Neural-network predictions for real and hypothetical materials (not calculations):

Sc2 Se1 Si1 (Cmcm) by ML-DFT (r2SCAN) -> ρλ product along the least favorable axis 36.6 ×10⁻¹⁶ Ω m²
As2 Hf1 In3 Sn4 (C2/m) by ML-DFT (r2SCAN) -> ρλ product along the least favorable axis 43.0 ×10⁻¹⁶ Ω m²
Au3 Pt2 Sr1 (P6/mmm) by ML-DFT (r2SCAN) -> ρλ product along the least favorable axis 17.7 ×10⁻¹⁶ Ω m²
Ga1 O1 Ti3 (P63/mmc) by ML-DFT (r2SCAN) -> ρλ product along the least favorable axis 27.7 ×10⁻¹⁶ Ω m²
Ca3Al4In2 (C2/m) by ML-DFT (r2SCAN) -> ρλ product along the least favorable axis 44.4 ×10⁻¹⁶ Ω m²
InP2S4 (P3m1) by ML-r2SCAN+rVV10 -> ρλ product along the least favorable axis 186 ×10⁻¹⁶ Ω m²
Fe1 Pt2 Rh1 Sc2 (Ibam) by ML-DFT (r2SCAN) -> ρλ product along the least favorable axis 31.1 ×10⁻¹⁶ Ω m²
Ir1 La2 Ni1 Si4 (Amm2) by ML-DFT (r2SCAN) -> ρλ product along the least favorable axis 38.3 ×10⁻¹⁶ Ω m²